Predictions of a model fitted to DFT (not first-principles results):

ML-r²SCAN+D4 run on rhombohedral Y₆As₅Se (R3̄m, no. 166) finished: estimated E_gap = 0.00 eV
ML-hybrid DFT (HSE06) run on orthorhombic MgRu₂O₅ (Pmn2₁, no. 31) finished: estimated E_gap = 0.89 eV
ML-r²SCAN+rVV10 with HSE06 band edges run on orthorhombic Ag₂O₃(010)/monoclinic Nb₂O₅(100) finished: hole barrier from Ag₂O₃ into Nb₂O₅ = 0.22 eV
ML-DFT (r2SCAN) run on tetragonal Cr₂NaSiSe₄ (I4̄2m, no. 121) finished: G-modulus = 15.7 GPa